Output of a DFT surrogate for possibly hypothetical materials (not simulated directly):

Y9In3C2 [P-3m1]
functional: ML-r²SCAN
remark: without LO-TO splitting
highest Γ-point phonon frequency: 420 cm-1

Hf in Cu at 500 K
functional: ML-r²SCAN
intergranular segregation free energy: -0.9 eV

amorphous As59Si4Se37
functional: ML-r2SCAN with HSE06's shift
remark: a learned potential made the glass; this method failed a lab check
estimated optical band gap (Tauc): 1.3 eV

Ag₂OF₂ [C2/m], (100)-oriented surface
functional: ML-r²SCAN
E_vac − E_VBM: 5.9 eV

Au, dilute limit of Sb doping
functional: ML-r²SCAN
heat of solution with respect to the pure elemental solute: 0.6 eV

glassy Al₁₇.₈Pb₁₂Ga₇.₁Sn₄.₆O₅₈.₅
functional: ML-r2SCAN+rVV10
remark: a learned potential made the glass
tensile modulus: 70 GPa

ZrRu(110) [Pm3̄m]/InSe(0001) [P6₃/mmc] interface, lattice match 2
functional: ML-r2SCAN+rVV10 with HSE06 band edges
remark: this method failed a lab check
barrier height ΦBn: 0.5 eV

YSi(111) [Cmcm]/CuInSe₂(110) [I4̄2d] interface
functional: ML-r2SCAN+rVV10 with HSE06 band edges
remark: this method failed a lab check
barrier height ΦBn: -0.1 eV

Ca6Bi2Ga4O15 [C2], Pb on Bi's site
functional: ML-r2SCAN with HSE06 band edges
remark: further charges may be stable
(-1/0) defect level above the top of the valence band: 1.3 eV

Hf₃Zn₂N [Fd3̄m]
functional: ML-GGA-PBEsol
shear modulus G: 82 GPa

Ca3Te2S [P63/mmc], (10-13) surface
functional: ML-r2SCAN+rVV10
E_vac − E_VBM: 4.7 eV

Sc3S2 [Pnma]
functional: ML-r²SCAN
enthalpy of formation: -1.7 eV per atom

Sr3Al3Ge2SbO14 [P321], Li on Sr's site
functional: ML-DD-RSH-CAM
remark: further charges may be stable
(-1/0) defect level above the top of the valence band: 2.6 eV

Co with B in solid solution (600 K)
functional: ML-r²SCAN
intergranular segregation free energy: -1.5 eV

AgScGeO₄ [R3c]
functional: ML-r²SCAN
remark: without LO-TO splitting
highest Γ-point phonon frequency: 832 cm-1

RbBH₄ [Cmcm], (001)-oriented surface, from the bulk band edges
functional: ML-r²SCAN
E_vac − E_VBM: 6.9 eV

PbZrO₃(100) [Pbam] with a BaHI(001) [P4/nmm] overlayer
functional: ML-r2SCAN+rVV10
remark: this method failed a lab check
work of separation per unit area: 0.3 J/m2

NaSi [C2/c], Al_Si
functional: ML-HSE
remark: further charges may be stable
(-1/0) defect level above the top of the valence band: 0.7 eV

Al2CS [P-1], S migration by the vacancy mechanism, charge: -2, path: the easiest
functional: ML-r2SCAN on a learned potential's paths
diffusion energy barrier: 2.2 eV

BaSrIrGa [R3m]
functional: ML-r2SCAN+rVV10
enthalpy of formation: -0.4 eV per atom

Ce₂PdS₄ [P2₁/m]
functional: ML-HSE
estimated band gap: 0.0 eV

TlSc3O5 [Cc]
functional: ML-r²SCAN
shear modulus G: 51 GPa

AuNp(SO₄)₂ [P1̄]
functional: ML-r²SCAN
mh*: 21 m₀

BaZnNi₅Pd₄Pt₄ [C2/m]
functional: ML-r²SCAN
enthalpy of formation: -0.2 eV per atom